# Machine-learning estimates for possibly hypothetical materials (not simulated directly)

We ran ML-r2SCAN+rVV10 on amorphous Hf0.68Si0.32O1.85N0.1 (remark: a learned potential made the glass) and found that its mass per unit volume is 7.18 g/cm³.
We ran ML-r2SCAN+rVV10 on Ni3Si(100) covered by Li3P(0001), coincidence cell 2 (remark: this method failed a lab check) and found that its work per unit area to separate the interface into two free surfaces is 2.31 J m⁻².